ML-r²SCAN predicts that a-C₆₀Sn₄₀ (mass density 2.582 g cm⁻³) (remark: a learned potential made the glass) has a static k value of 18.6.

ML-r²SCAN predicts that a-Ge₃₆Si₂₅Se₂₀Sb₁₉ (remark: a learned potential made the glass) has a static k value of 20.4.

ML-r²SCAN predicts that a-CaO-Ga₂O₃-In₂O₃ (molar ratio 67.5:24.5:7.9) (remark: a learned potential made the glass) has a static k value of 12.9.

ML-r²SCAN gives a-Al₀.₇₅Si₀.₁₇Hf₀.₀₈O₁.₀₆N₀.₃₇ (remark: a learned potential made the glass) a static k value of 9.5.

ML-r²SCAN predicts that amorphous C90Zr10 oxide (remark: a learned potential made the glass) has a static k value of 5.84.

ML-r²SCAN gives a-Ge₃₉Se₃₉As₂₂ (remark: a learned potential made the glass) a static k value of 16.9.

ML-r²SCAN predicts that a-ZrO₂-TiO₂-HfO₂-Ga₂O₃ (molar ratio 65.6:23.6:8.2:2.6) (remark: a learned potential made the glass) has a static k value of 23.8.

ML-r²SCAN predicts that a-La₂O₃-Al₂O₃-HfO₂ (molar ratio 79:11.4:9.5) (remark: a learned potential made the glass) has a static k value of 24.7.

ML-r²SCAN gives amorphous P6Se65S29 (remark: a learned potential made the glass) a static k value of 6.96.

ML-r²SCAN predicts that a-Zr₀.₇₃P₀.₂₁Hf₀.₀₆O₀.₈₄N₀.₈₄ (remark: a learned potential made the glass) has a static k value of 24.4.

ML-r²SCAN gives a-CaO-B₂O₃-ZrO₂ (molar ratio 66.3:14.3:19.4) (remark: a learned potential made the glass) a static k value of 12.9.

ML-r²SCAN predicts that a-Lu₅₁S₃₃Te₁₆ (remark: a learned potential made the glass) has a static k value of 16.6.

ML-r²SCAN gives a-Se₅₁Ge₂₅S₂₄ (remark: a learned potential made the glass) a static k value of 6.79.

ML-r²SCAN predicts that amorphous In14Sb21Se34Te31 (remark: a learned potential made the glass) has a static k value of 31.6.

ML-r²SCAN gives a-S₆₁Ge₂₁Ga₁₈ (remark: a learned potential made the glass) a static k value of 10.1.

ML-r²SCAN gives a-SiO₂-Y₂O₃-B₂O₃ (molar ratio 90.7:6.6:2.7) (remark: a learned potential made the glass) a static k value of 4.99.

ML-r²SCAN predicts that a-Ta₂O₅-K₂O-Al₂O₃ (molar ratio 37:33:30) (remark: a learned potential made the glass) has a static k value of 9.9.

ML-r²SCAN predicts that a-Hf₀.₆₂Ca₀.₃₈O₀.₆₈N₀.₆₃ (remark: a learned potential made the glass) has a static k value of 19.0.

ML-r²SCAN predicts that a-Al₂O₃-SiO₂-Ta₂O₅ (molar ratio 40:51.9:8.1) (remark: a learned potential made the glass) has a static k value of 7.01.

ML-r²SCAN gives a-Ta₂O₅-Na₂O (molar ratio 54:46) (remark: a learned potential made the glass) a static k value of 13.5.

ML-r²SCAN predicts that amorphous Se59Zn41 oxide (remark: a learned potential made the glass) has a static k value of 9.6.

ML-r²SCAN gives a-Sc₂O₃-B₂O₃ (molar ratio 85:15) (remark: a learned potential made the glass) a static k value of 17.6.

ML-r²SCAN gives a-ZnO-In₂O₃-Ga₂O₃ (21.3 mol% In₂O₃ and 12 mol% Ga₂O₃, balance ZnO) (remark: a learned potential made the glass) a static k value of 13.8.

ML-r²SCAN predicts that a-Si₀.₅₅B₀.₄₅O₀.₉₆N₀.₅₄ (remark: a learned potential made the glass) has a static k value of 4.64.

ML-r²SCAN predicts that a-SiO₂-Li₂O-B₂O₃ (molar ratio 68.4:18.4:13.2) (remark: a learned potential made the glass) has a static k value of 5.00.

ML-r²SCAN predicts that a-Al₂O₃-Ta₂O₅-Lu₂O₃ (molar ratio 78:15:7) (remark: a learned potential made the glass) has a static k value of 10.5.

ML-r²SCAN predicts that a-ZnO-GeO₂-Ta₂O₅ (molar ratio 43.8:37.9:18.3) (remark: a learned potential made the glass) has a static k value of 12.9.

ML-r²SCAN predicts that a-SiO₂-Nb₂O₅ (molar ratio 70.1:29.9) (remark: a learned potential made the glass) has a static k value of 8.8.

ML-r²SCAN gives amorphous Ge15Se42S33Te10 (remark: a learned potential made the glass) a static k value of 8.4.

ML-r²SCAN gives a-Nb₂O₅-Y₂O₃-TeO₂-SiO₂ (molar ratio 45.8:23.7:15.3:15.3) (remark: a learned potential made the glass) a static k value of 19.2.

ML-r²SCAN predicts that amorphous Nb62Ti38 oxide (remark: a learned potential made the glass) has a static k value of 27.1.

ML-r²SCAN predicts that a-Si₀.₉₆Al₀.₀₄O₀.₆₁N₀.₉₁ (remark: a learned potential made the glass) has a static k value of 6.88.